Learned estimates of DFT results for known or invented materials (not simulated directly)

ML-DFT (r2SCAN) run on SrScZn10 [Pmmm] (remark: probably metallic, and in good metals electrons carry most of the heat) finished: theoretical minimum κL = 0.9 W m⁻¹ K⁻¹